1. Ag1 Gd1 H3 Lu3 O8 (space group P6_3/mmc, No. 194): ML-HSE optical dielectric constant 3.52
2. Ir2 Rh1 S8 Sr4 (space group Fmm2, No. 42): ML-r2SCAN+rVV10 bare plasma frequency ωpl 1.42 eV